Within ML-r2SCAN and HSE06, Zr8O8TeSe7 (R3) is found to have a static dielectric constant of 19.5.
Within ML-DFT-r2SCAN, VYRa2O6 (P21/c) is found to have a static dielectric constant of 71.
SnH4As2O6 (P-1) was studied in ML-r2SCAN and r2SCAN+rVV10, where its static dielectric constant equals 7.3.
Sr5CaSe6 (C2/m) was studied in ML-r2SCAN and r2SCAN+rVV10, where its static dielectric constant equals 10.6.
Ag4Zr2Cs3FrO8 (R3c) was studied in ML-r2SCAN and r2SCAN+rVV10, where its static dielectric constant equals 8.3.
Nb2Ba4O9 (P321) was studied in ML-r2SCANh, where its static dielectric constant equals 17.6.
Within ML-r2SCAN, with HSE06's ε∞, HfGe2O6 (R-3) is found to have a static dielectric constant of 11.4.
Within ML-r2SCAN and HSE06, MgCa2S3 (Immm) is found to have a static dielectric constant of 15.5.